About these data: all values are estimated by a machine-learned model of the named method and are neither calculated nor measured. Some random noise has been added.

Here the binding energy (positive if they attract) (between neutral defects) for As on Mo's site next to interstitial Fe in 2H-MoS2 (P63/mmc) is given by estimated hybrid DFT (HSE06) as 1.99 eV.
Applied to lithium replacing boron adjacent to the nitrogen self-interstitial in c-boron nitride, estimated hybrid DFT (HSE06) gives the complex binding energy for neutral defects (isolated defects minus complex) as about 2.1 eV.
With the estimated hybrid DFT (HSE06) functional, the association energy (neutral defects, energy cost of separating the pair) for a Ni-for-Ca substitution next to an O-for-F substitution in cubic calcium fluoride (CaF2) (Fm-3m) works out to 6.05 eV.
Turning to a substitutional Ba impurity at the Ga site next to a substitutional W impurity at the Ga site (BaGa–WGa) in gallium phosphide, the estimated hybrid DFT (HSE06) binding energy of the complex (energy cost of separating the pair) for neutral pair from neutral constituents amounts to 1.0 eV.
Density functional theory with estimated hybrid DFT (HSE06) puts the binding energy (neutral pair relative to its separate neutral parts, positive if bound) for the F_Se substitutional defect directly beside As on the W sublattice in 1L-WSe2 at 2.7 eV.
The estimated hybrid DFT (HSE06) data give the binding energy (positive = bound) for neutral defects for S on O's site next to interstitial Cu in wurtzite BeO (P63mc) as 0.0 eV.
Density functional theory with estimated hybrid DFT (HSE06) puts the pair binding energy for neutral defects (energy cost of separating the pair) for cadmium on the zirconium site paired with antimony on the oxygen site (Cd(Zr)–Sb(O)) in monoclinic ordered Hf0.5Zr0.5O2 (Pc, #7, atomically ordered alloy) at 3.2 eV.
The complex binding energy for neutral defects (energy cost of separating the pair) that estimated hybrid DFT (HSE06) assigns to Pdᵢ–Zr_Sr in tetragonal strontium titanate (I4/mcm, #140) is 2.2 eV.
The estimated hybrid DFT (HSE06) value of the neutral-pair binding energy for 1L-WS2 with a single F atom replacing S sitting right next to an added Cl atom on top of the layer is 1.8 eV.
With the estimated hybrid DFT (HSE06) functional, the binding energy for neutral defects (energy cost of separating the pair) for a defect pair of an Au interstitial and a Ru interstitial in tetragonal zirconium orthosilicate (I41/amd, No. 141) works out to 2.4 eV.
Estimated hybrid DFT (HSE06) predicts the association energy (positive means attraction) for neutral defects for sulfur on the oxygen site next to a native oxygen interstitial (S_O–O_i) in GaInO4Zn (P2/m, monoclinic, ordered alloy structure) to be about 0.2 eV.
Q: What is the estimated hybrid DFT (HSE06) binding energy of the complex for neutral pair from neutral constituents (positive if bound) for Au on Cd's site next to interstitial Pt in zinc-blende CdTe (F-43m)? A: about 1.5 eV.
At the estimated hybrid DFT (HSE06) level, the binding energy (neutral pair relative to its separate neutral parts, positive if bound) for a defect pair in 1L-MoSe2 with an adsorbed Pt atom next to La occupying one Mo site is 2.39 eV.
